single-layer ZrSe3 supported on VS2
functional: ML-r2SCAN+rVV10
unrelaxed interfacial cleavage energy: 0.31 J m-2

single-layer HfS2 supported on Zn (10-10)
functional: ML-r2SCAN+rVV10
unrelaxed interfacial cleavage energy: 0.43 J m-2